Properties predicted by machine learning for materials that may not exist (not first-principles results)

We ran ML-r2SCAN+rVV10 on monolayer MoSe2 on Pb(111) and found that its unrelaxed work of separation is 0.43 J/m².